Output of a DFT surrogate for materials that may not exist (not calculations).

According to ML-r2SCAN+rVV10, GaAlSiTe4 [I-4] (temperature: 300) has a mean κ_lat at 300 K with no phonon–isotope scattering (r2SCAN phonon BTE) of 5 W/mK.

At the ML-DFT-r2SCAN level, Be2Tb2GeO7 [P-42_1m] (at 300 K) shows a κ_lat without phonon-isotope scattering of 6 W/mK.

At the ML-DFT-r2SCAN level, HgNa2GeTeS3 [Cm] (at 300 K) shows a κ_lat without phonon-isotope scattering of 0.5 W/mK.

At the ML-r2SCAN+rVV10 level, In4NP3 [Amm2] shows a mean κ_lat at 300 K with no phonon–isotope scattering (r2SCAN phonon BTE) of 24 W/mK.